Predictions of a model fitted to DFT for possibly hypothetical materials:

GeTe (110) (Fm3̄m) covered by AgAlTe₂ (110) (I4̄2d) was studied in ML-r²SCAN+rVV10 (remark: this method failed a lab check), where its work per unit area to separate the interface into two free surfaces equals 0.57 J m⁻².

Within ML-HSE06, Cu2ZnSiN4 (I-42m) is found to have an electronic dielectric constant of 8.8.

Li6Ba13O16 (P-43n) was studied in ML-r2SCAN, where its formation energy per atom equals -2.50 eV atom⁻¹.

A (001)-oriented surface of cadmium cobaltite (CdCo₂O₄) (#62) was studied in an ML model of the study of adsorption in HSE06 (starting from r²SCAN+rVV10's structures), where its E_ads of CO (HSE06) equals -1.26 eV.

Within ML-r2SCAN, Cu₂OsHf₃ (#164) is found to have a bulk modulus K of 165 GPa.

Within ML-r²SCAN+rVV10, C₁₂H₂₁CuN₂Si (#2) is found to have an electron effective mass m* of 4.6 mₑ.

Within ML-r2SCAN, TmB₂O₄Br (#123) is found to have an electron effective mass m* of 1.20 mₑ.

Ni₂Co₄La₄Ge₅ (#6) was studied in ML-r2SCAN, where its plasma frequency ωp equals 1.51 eV.

Within ML-r²SCAN+rVV10, a-W₀.₇₄Al₀.₁₈Zr₀.₀₈O₂.₆₅ (remark: a learned potential made the glass) is found to have a formation energy of -2.44 eV atom⁻¹.

the GaZn₆Ru₂ (001) surface (#12) was studied in an ML model of the study of adsorption in HSE06+D4 (starting from r²SCAN's structures), where its ΔE_ads of H (HSE06-D4) equals -0.41 eV.

amorphous As45Sn10S45 was studied in ML-r²SCAN with HSE06's shift (remark: a learned potential made the glass; this method failed a lab check), where its predicted optical band gap (Tauc) equals 1.32 eV.

Within ML-r2SCAN, Pd₈Ti (#139) is found to have a bulk modulus K of 188 GPa.

PtCoO₂ (0001) (R3̄m) on a RbIO₃ (112̄0) (R3m) substrate was studied in ML-r²SCAN+rVV10 with HSE06 band edges (remark: this method failed a lab check), where its electron barrier height equals 1.21 eV.

Cu₂Zn₅C₃O₄ (#99) was studied in ML-r2SCAN, where its formation energy per atom equals -0.67 eV atom⁻¹.

AuAc₅ (#14) was studied in ML-r2SCAN, where its plasma frequency ωp equals 2.15 eV.

A dilute Ca solute in Cr (Im-3m) was studied in ML-r2SCAN, where its enthalpy of solution from the pure element equals 3.74 eV.

Within ML-PBEsol+U, Ti16O31 (Amm2) is found to have an electronic dielectric constant of 7.25.

Sr6Li4Ag29Pd9 (P2/m) was studied in ML-r2SCAN, where its modulus of elasticity in shear equals 28.4 GPa.

Fe on Al's site in MgAlPS (R3m) was studied in ML-HSE06 (remark: further charges may be stable), where its (+1/0) level relative to the valence band maximum equals 0.01 eV.

Within ML-r²SCAN with HSE06 band edges, NbRh₃ on a BAs (001) substrate (remark: this method failed a lab check) is found to have an electron barrier height of 1.37 eV.

Within ML-r2SCAN, Zr4Np4Si15CS48 (P-1) is found to have a r2SCAN high-frequency relative permittivity of 5.41.

Within ML-r²SCAN+rVV10, Ca₄Sb₂O (001) (I4/mmm) covered by Ge (100) (Fd3̄m) (remark: this method failed a lab check) is found to have a work per unit area to separate the interface into two free surfaces of 0.91 J m⁻².

the RhLa (310) surface (#141) was studied in ML-r2SCAN, where its work function φ equals 2.78 eV.

Within ML-r²SCAN with HSE06's shift, amorphous Sb13P12Te75 (remark: a learned potential made the glass; this method failed a lab check) is found to have a predicted optical band gap (Tauc) of 0.51 eV.